These calculated values have been blurred a little, so none is exact.

With exchange and correlation described by approximate r2SCAN, the upper-bound migration barrier for 3D percolation for diffusion of oxygen-site fluorine via oxygen vacancies in BeO (P6₃mc, wurtzite, +3 charge state) (remark: The guest and the vacancy have formal charges of one sign, so they may repel, and be kept together only by the definition) is 2.47 eV.
The approximate r2SCAN number for the upper-bound migration barrier for 3D percolation of interstitial platinum diffusion in YF₃ (Pnma, orthorhombic, neutral) is 0.9 eV.
The approximate r2SCAN functional places the upper-bound migration barrier for 3D percolation for Br migration by the interstitial mechanism in SnO (P4/nmm, tetragonal, charge -1) (remark: The lowest form's or the saddle's largest moves, in the smaller cell and then in HSE06, add up to over 0.8 Å, so HSE06's value is less sure) at about 1.10 eV.
In the case of Se migration by the vacancy mechanism in WS2 (P63/mmc, bulk 2H, on S's site, paired with a vacancy of S, charge 0) (remark: At the highest saddle the closed shell isn't the lowest electronic state; If the spin changes on the way, to 2 unpaired electrons, the barrier in r2SCAN could be as low as 3.18 eV; If the spin changes on the way, to 2 unpaired electrons, the barrier in HSE06 could be as low as 3.23 eV), the upper-bound migration barrier for 3D percolation from approximate r2SCAN is about 5.3 eV.
Density functional theory with approximate r2SCAN puts the upper-bound migration barrier for 3D percolation for diffusion of titanium-site zinc via titanium vacancies in TiSi₂ (Fddd, C54) at 4.66 eV.
